Estimates, from a fitted model

For each compound: ML-estimated work function [electron-volts]; ML-estimated thermal conductivity κ [W m⁻¹ K⁻¹]
Ir₀.₇Cr₀.₃O₂ (iridium chromium oxide) is 5.90 29.3
SbS₂ is 4.91 2.02
cubic OP₆ (Pm-3m) is 4.92 6.6
Sb₆Sr is 4.23 5.6
TlBi₀.₅₃Sb₀.₄₇Te₂ is 4.75 0.80
tetragonal CsFe₁.₆As₂Ru₀.₄ (I4/mmm) is 1.47 2.35
GdAsS₄ is 5.00 1.92
SrSnS3 is 4.73 1.02
tetragonal CaCuSeF (P4/nmm) is 4.75 1.67
Ba₂Cr₃Ag₄Ge₃Te₁₆ is 4.86 0.53
MnTe₃P is 4.93 3.39
Lu₀.₂Ca₀.₈B₆ (lutetium calcium boride) is 2.89 15.8
Be₃IrN₃ (beryllium iridium nitride) is 4.47 25.3
LaS₆ (lanthanum sulfide) is 4.85 1.19
Au-Li compound Au₀.₁₅Li₀.₈₅ is 2.97 55
GeLaPd2Pr is 3.06 8.4
CH₆NPdBr₃ is 4.98 1.32
ZnCuSn₄(ON)₄ is 4.94 6.4
Si₂Cu is 4.90 30.1
Xe₀.₉Te₀.₁ is 3.91 1.16
Pr0.8Ce0.2 is 3.01 8.4
La₀.₆Ca₀.₄B₆ (lanthanum calcium boride) is 2.71 45.7
MnCr₃Ag₃Sb₂Te₁₀ is 4.89 0.63
SbTeBr is 5.12 1.04